Learned estimates of DFT results for materials that may not exist (not calculations)

formula	space group	method	predicted energy gap [eV]
Ca1 Fe1 Mo2 O8	C2/c, no. 15	ML-hybrid DFT (HSE06)	1.89
Lu3TcO8	Immm	ML-hybrid DFT (HSE06)	1.53
MgHgIn4Te8	R3m	ML-hybrid DFT (HSE06)	0.24
As1 Cl15 Zr6	Im-3m, no. 229	ML-hybrid DFT (HSE06)	0.89
Sc16AsN15	Im-3m	ML-HSE06 with spin-orbit coupling	0.38
Pu1 S2	P4/nmm, no. 129	ML-hybrid DFT (HSE06)	0.00
Hf4 N2 Pt1	P2/m, no. 10	ML-hybrid DFT (HSE06)	0.00
Ba4 S12 Sn1 Ti2 Zr1	P6_3mc, no. 186	ML-hybrid DFT (HSE06)	1.16